Surrogate-model predictions

Q: What does estimated r2SCAN+rVV10 give for the AlF3 (11-20) (R-3c)/P2O5 (100) (Pnma) interface?
A: The work of interfacial separation is 0.6 J/m^2.

Q: What does estimated r2SCAN+rVV10 give for Pm-3n Mo3Ge(100) on Fm-3m ScN(100) (remark: this method failed a lab check: work of separation)?
A: The work of interfacial separation is 2 J/m^2.